Output of a DFT surrogate (not simulated directly):

| Crystal | Space group | Case | Theory | Remark | Result |
|---|---|---|---|---|---|
| Se0.45S0.32Sc0.23 glass | - | - | ML-r2SCAN+D3 | a learned potential made the glass | energy of formation -0.7 eV per atom |
| Si0.45Sr0.36Ta0.19Ox glass | - | - | an ML model of a learned potential | - | dens. 4.3 g/cm^3 |
| bilayer V2O5 | - | - | ML-r2SCAN+rVV10 | this method failed a lab check | ideal work of separation 0.43 J/m² |
| Mo3GeB4 | #187 | (20-23) facet | ML-r2SCAN | - | electron work function 4.5 eV |